Rough figures, taken from calculations and perturbed at random

We ran approximate HSE06 on a vacancy left by a missing P atom paired with the S_P substitutional defect at nearest-neighbour distance in cubic GaP (remark: the host may rearrange around S_P–v_P(0); S_P–v_P can rearrange into a lower defect; v_P can rearrange into a lower defect) and found that its energy released by the reaction S_P(+1) + v_P(-1) → S_P–v_P(0) is 0.49 eV.
We ran approximate HSE06 on the nearest-neighbour pair of the Be-on-Ga substitution and Si at a site normally held by Ga in zinc-blende GaAs and found that its binding energy associated with Be_Ga(-1) + Si_Ga(+1) → Be_Ga–Si_Ga(0) is 0.23 eV.
We ran approximate HSE06 on P at a site normally held by C next to the H_i defect in 4H-SiC and found that its equilibrium binding energy at the conduction band's bottom is 0.83 eV.
When S at a site normally held by O paired with substitutional As on the Si site at nearest-neighbour distance in α-quartz SiO2 [P3221] is calculated with approximate HSE06, the complex binding energy for total charge +1 is 0.41 eV.
We ran approximate HSE06 on the B_Si-Fe_i complex in silicon and found that its binding energy of the +1 complex is 0.78 eV.
We ran approximate HSE06 on a nearest-neighbor pair of an extra, interstitial H atom and a Ta atom occupying a Hf site in Hf0.5Zr0.5O2 in hafnia's polar orthorhombic form, with Hf and Zr in alternate (001) planes (remark: some electrons of Ta_Hf–H_i(-6) may be the host's own; Ta_Hf–H_i(-6) may not be converged; the host may rearrange around Ta_Hf–H_i(-6); Ta_Hf(-5) may not be converged) and found that its binding energy (positive if they attract) (Ta_Hf(-5) + H_i(-1) → Ta_Hf–H_i(-6)) is 0 eV.
When a vacant O site beside an O vacancy in polar orthorhombic HfO2 is calculated with approximate HSE06, the binding energy of the +1 complex is 0.14 eV.
We ran approximate HSE06 on a nearest-neighbor pair of a Si vacancy and an O vacancy in ZrSiO4 [I41/amd] (remark: v_O–v_Si can rearrange into a lower defect; v_Si can rearrange into a lower defect) and found that its binding energy (positive if they attract) (v_O(+2) + v_Si(-4) → v_O–v_Si(-2)) is 5.34 eV.
When Zr on Sc's site next to Zr on Sc's site in bixbyite Sc2O3 is calculated with approximate HSE06, the binding energy associated with Zr_Sc(-1) + Zr_Sc(-1) → Zr_Sc–Zr_Sc(-2) is -0.11 eV.
We ran approximate HSE06 on Cl on S's site next to Ti on Mo's site in 2H-MoS2 [P63/mmc] and found that its energy released by the reaction Cl_S(+1) + Ti_Mo(-2) → Cl_S–Ti_Mo(-1) is 1.4 eV.
We ran approximate HSE06 on Ge substituting for La in the first coordination shell of the Y-on-La substitution in A-type La2O3 and found that its binding energy (Fermi level at mid-gap) is 0.42 eV.
We ran approximate HSE06 on Ge occupying one Y site in the first coordination shell of substitutional Ge on the Y site in bixbyite Y2O3 and found that its pair binding energy (Ge_Y(-1) + Ge_Y(-1) → Ge_Y–Ge_Y(-2)) is 0.01 eV.
We ran approximate HSE06 on a P atom occupying a Ge site next to P replacing a Ge atom in germanium and found that its energy lowering upon pairing, P_Ge(+1) + P_Ge(+1) → P_Ge–P_Ge(+2) is -0.84 eV.
We ran approximate HSE06 on the Cl-on-O substitution and a single Ca atom replacing Zr on neighbouring sites in monoclinic ZrO2 (remark: the host may rearrange around Ca_Zr–Cl_O(+3); Ca_Zr–Cl_O(+3) may not be converged; the host may rearrange around Ca_Zr(0); the host may rearrange around Cl_O(+3)) and found that its binding energy evaluated at the host's own trapped hole's level is 1.1 eV.
We ran approximate HSE06 on In substituting for Ga paired with an O_i interstitial in beta-Ga2O3 [C2/m] (remark: the host may rearrange around In_Ga–O_i(+2)) and found that its charge-conserving binding energy for In_Ga(0) + O_i(+1) + h⁺ → In_Ga–O_i(+2) is 0.55 eV.
We ran approximate HSE06 on the O_N-V_Si pair in sinoite (Si2N2O) (remark: O_N–v_Si can rearrange into a lower defect; a lower state of v_Si(+1) may be missing; v_Si can rearrange into a lower defect) and found that its binding energy evaluated at the valence band's top is 0.57 eV.